ML estimates for materials that may not exist (not simulated directly):

ML-r2SCAN run on Ti3SiN2(010) surface (Immm) finished: direction-averaged surface stress (tensile positive) = 3.3 N/m
ML-r2SCAN run on Zr3Co4Sn(01-12) surface (R-3m) finished: direction-averaged surface stress (tensile positive) = 2.1 N/m